Values estimated by a neural network for possibly hypothetical materials.

GaIn7N8 (Cm), In migration by the vacancy mechanism, charge: 3, path: the easiest by ML-r2SCAN on a learned potential's paths => migration barrier 1.68 eV
tetragonal NbGdO$_{4}$ (I4$_{1}$/acd, #142) by ML-r2SCAN => mean lattice thermal conductivity with one isotope of each element at 300 K by the Boltzmann equation in r2SCAN 4.0 W/(m K)
WSe$_{2}$ monolayer on a Zn(10$\bar{1}$0) electrode by ML-r2SCAN+rVV10 with HSE06 band edges (remark: this method failed a lab check) => electron barrier 0.88 eV
HfO$_{2}$(011) [Pbca]/rhombohedral CaCO$_{3}$(10$\bar{1}$1) by ML-r2SCAN+rVV10 with HSE06 band edges => valence offset (film less substrate) 0.12 eV